Estimated by a model fitted to DFT

According to ML-r²SCAN+rVV10, the CoPt(001) [P4/mmm]/Cu2ZnGeTe4(001) [I-4] interface (remark: this method failed a lab check: work of separation) has a separation work of 2.91 J/m².

According to ML-r²SCAN+rVV10, the TiGa3(101) [I4/mmm]/Pd(111) [Fm-3m] interface has a separation work of 4.11 J/m².